crystal; method; remark; interfacial work of separation [J/m^2]
W(110) on a Ga2O3(010) (β-gallia structure) substrate; ML-r²SCAN+rVV10; this method failed a lab check; 3.05
Ru(0001) on a Ta3N5(011) (pseudobrookite type) substrate; ML-r²SCAN+rVV10; this method failed a lab check; 2.24
Ce(111) on a ZnO(10−10) (wurtzite type) substrate; ML-r²SCAN+rVV10; this method failed a lab check; 2.36
Sr(111) on an InTaO4(010) (wolframite type) substrate; ML-r²SCAN+rVV10; this method failed a lab check; 2.07